# Values estimated by a neural network for possibly hypothetical materials (not simulated directly)

ML-r²SCAN with HSE06 band edges gives V3Rh on c-BN(001) (remark: this method failed a lab check) an electron Schottky barrier of 3.3 eV.
ML-r²SCAN with HSE06 band edges gives InAs (100) covered by Nb$_{3}$Ir (remark: this method failed a lab check) an electron Schottky barrier of -0.4 eV.
ML-r²SCAN with HSE06 band edges predicts that Ru2B3 on GaAs(110) (remark: this method failed a lab check) has an electron Schottky barrier of 0.5 eV.
ML-r²SCAN with HSE06 band edges gives ScB2 on GaP(110) (remark: this method failed a lab check) an electron Schottky barrier of 1.1 eV.
ML-r²SCAN with HSE06 band edges predicts that Si (100) covered by InBi (remark: this method failed a lab check) has an electron Schottky barrier of 0.6 eV.
ML-r²SCAN with HSE06 band edges gives TiCu on diamond(001) (remark: this method failed a lab check) an electron Schottky barrier of 3.8 eV.
ML-r²SCAN with HSE06 band edges gives ZnTe (001) covered by PtSn (remark: this method failed a lab check) an electron Schottky barrier of 1.2 eV.
ML-r²SCAN with HSE06 band edges predicts that CdS (0001) covered by Ni$_{2}$In$_{3}$ (remark: this method failed a lab check) has an electron Schottky barrier of 0.2 eV.